Fe5RuWO12 (space group Cmmm) by ML-DFT-HSE06 -> estimated band gap E_g 1.5 eV